Task: estimate the ML-r2SCAN+rVV10 result for FeNi(101) on a Cr2O3(0001) substrate.
Answer: shortest distance across the interface 2.1 Å

Task: estimate the ML-r2SCAN+rVV10 with HSE06 band edges result for the point defect Gd_Ba in MgBaS2 [Pmc21] (in the growth regime where the defect forms most readily) (remark: further charges may be stable).
Answer: formation energy at the VBM for charge state -1 4.6 eV